Learned estimates of DFT results (not simulated directly).

- PdSi₃ [P4̄m2]: ML-DFT (r2SCAN) mean linear thermal expansion at 300 K 6.6 ppm/K
- non-crystalline 68.2HfO₂·15.6Nb₂O₅·16.2ZrO₂: ML-r²SCAN with HSE06's shift (remark: a learned potential made the glass; this method failed a lab check) predicted Tauc gap 4.38 eV
- SrSnₓTi₁₋ₓO₃ (x = 0.75)/BaₓSr₁₋ₓTiO₃ (x = 0.5) heterojunction, (001) orientation, at the in-plane lattice constant of CaZr₀.₅Ge₀.₅O₃: an ML model of a dielectric-dependent hybrid with spin–orbit coupling (remark: this method failed a lab check) electron barrier from the first layer into the second -1.33 eV
- RhFe₂Ti₆ [Immm]: ML-DFT (r2SCAN) energy of formation -0.24 eV per atom
- Ir with Ba in solid solution (600 K): ML-DFT (r2SCAN) free energy of segregation to grain boundaries -2.68 eV
- Ni₃Ca₃Si₂ [Pnma], interchange of one Ni atom and one Si atom, charge: 0: ML-DFT (r2SCAN) energy to exchange two nearby atoms 1.35 eV
- Mn₂Si₂Pd₃Rh [R3̄m]: ML-DFT (r2SCAN) predicted band gap 0.00 eV
- MoNi4 on Si(001): ML-r²SCAN with HSE06 band edges (remark: this method failed a lab check) electron barrier 0.55 eV
- Ta2ReCa [P42/n], (130) surface: ML-DFT (r2SCAN) work function 3.14 eV
- CuBa₅As₃ [P6₃/mcm], barium vacancy hopping, ion charge: 2, path: the easiest: ML-HSE06 on a learned potential's paths migration barrier 0.62 eV
- P4₂/nmc ZrO₂(001) on a C2/m Gd₃BiO₃(100) substrate: ML-r²SCAN+rVV10 (remark: this method failed a lab check) work of separation 1.38 J/m²
- AuPt₃Ca₄ [Pmm2]: ML-DFT (r2SCAN) plasma frequency 3.66 eV
- non-crystalline 70.1SiO₂·26.6La₂O₃·3.2Y₂O₃: ML-hybrid DFT (HSE06) (remark: a learned potential made the glass) predicted gap with tail states 5.77 eV
- P6₃/mmc InSe(0001) on Pm3̄m SrTiO₃(100): ML-r²SCAN+rVV10 with HSE06 band edges valence offset (film less substrate) 1.20 eV
- non-crystalline Si₉As₁₉Te₁₅Se₅₇: ML-r²SCAN+rVV10 (remark: a learned potential made the glass) Young's modulus 14.2 GPa
- amorphous As59Ga4Se37: ML-r²SCAN+rVV10 (remark: a learned potential made the glass) formation energy -0.02 eV/atom